formula	symmetry	functional	remark	linear pressure coefficient of E$_{g}$ [meV/GPa]
Ni$_{2}$TiCrO$_{6}$	P2$_{1}$	ML-r2SCAN+U	-	-3
PbFeSrCl$_{3}$F$_{3}$	P-3m1	ML-r2SCAN+U	-	0
MgGd2SnO6	R3	ML-r²SCAN	-	40
GaCaON	Pca2$_{1}$	ML-r²SCAN	-	46
HgNa$_{2}$SiTe$_{3}$S	Cm	ML-r²SCAN	-	-12
ZnCa$_{2}$P$_{2}$	P6$_{3}$/mmc	ML-r²SCAN	-	-19
CuCs$_{2}$I$_{4}$	Pnma	ML-r2SCAN+rVV10	-	-129
In$_{2}$SiSe$_{3}$	P-1	ML-r2SCAN+rVV10	-	-182
S$_{10}$H$_{16}$I$_{4}$O$_{6}$Pd	P-1	ML-r2SCAN+rVV10	-	-47
Ca$_{2}$PN$_{3}$	Cmc2$_{1}$	ML-r²SCAN	-	17
Bi$_{8}$Lu$_{3}$HoLa$_{4}$O$_{24}$	P1	ML-r²SCAN	4f levels left out	-37
SnAsF5	Pbcm	ML-r2SCAN+rVV10	-	-37
InAl$_{2}$P$_{2}$H$_{4}$O$_{10}$	P-1	ML-r²SCAN	-	35
SnLa$_{2}$SrO$_{6}$	R-3	ML-r²SCAN	-	63
CrSe$_{2}$O$_{6}$	P2$_{1}$/c	ML-r2SCAN+U	-	5
V$_{5}$ZnRb$_{4}$O$_{15}$Cl	P4	ML-r²SCAN	-	-13
Co$_{3}$Ba$_{2}$F$_{10}$	C2/m	ML-r2SCAN+U	-	-13
ZrSrN$_{2}$	P4/nmm	ML-r²SCAN	-	-8
Mg$_{2}$Ge$_{4}$O$_{9}$	P-3c1	ML-r2SCAN+U	-	38
B19H16N2OGe	P1	ML-r2SCAN+rVV10	-	-37
MoV$_{2}$O$_{7}$	P-1	ML-r2SCAN+U	-	-13
K4CaZn3H12	I4/mmm	ML-r²SCAN	-	1
TaTi$_{2}$GaO$_{8}$	P2/c	ML-r²SCAN	-	9